Estimated by a model fitted to DFT

ML-r2SCAN+rVV10 run on I4/mcm Mo2B(211) on P-3m1 PdTe2(0001) finished: interfacial work of separation = 2.2 J m⁻²